Compound, Symmetry, System, Method, Remark, Result
Ni2Ga2O7, "Fd-3m, cubic", substitutional Mg impurity at the Ga site, ML-HSE06, further charges may be stable, acceptor level (0/-) above Ev 0.5 eV
amorphous Hf0.6Zr0.4O2 on monolayer WS2, -, -, ML-r²SCAN with hybrid band edges, a learned potential made the glass; this method failed a lab check, electron injection barrier 1.7 eV
"germanium-arsenic-tellurium-selenium glass (43 at.% Ge, 6 at.% As, 30 at.% Te and 21 at.% Se)", -, -, ML-r²SCAN+D3, a learned potential made the glass, predicted band gap excluding tail states 1.1 eV
Rb5ErBr8, "C2/m, monoclinic", temperature: 300 K, ML-r²SCAN+rVV10, -, lattice contribution to thermal conductivity in the isotopically pure limit 0.4 W m-1 K-1
SnPd7O16, "Pmmm, orthorhombic", (010) slab, ML-r2SCAN, -, γ_surf 1.2 J m-2
La2ThPN5, "I4/mcm, tetragonal", -, ML-r2SCAN, -, rigidity modulus 92 GPa
SrCa2MgScInCl12, "I-4m2, tetragonal", -, ML-r²SCAN+rVV10, -, predicted band-gap energy 3.2 eV
Ge4S5, "Cmcm, orthorhombic", "neutral missing Ge atom, at the Ge-rich extreme", ML-r²SCAN+rVV10, -, defect formation energy 1.0 eV
K2TiSeS2, "Cmcm, orthorhombic", "missing S atom, at the chemical potential limit most favorable to the defect", ML-r²SCAN+rVV10 with HSE06 band edges, further charges may be stable, formation energy with the Fermi level at midgap 0.8 eV
Sc35FeSb18As18, "P3m1, trigonal", -, ML-PBEsol, -, predicted band-gap energy 0.0 eV
amorphous Ga66Sr34 oxynitride with 40% N, -, -, ML-r2SCAN, a learned potential made the glass, predicted electronic band gap taking tail states into account 2.3 eV
CuZn2GaO4, "P-3m1, trigonal", (10-13) slab, ML-r²SCAN+U, -, γ_surf 1.2 J m-2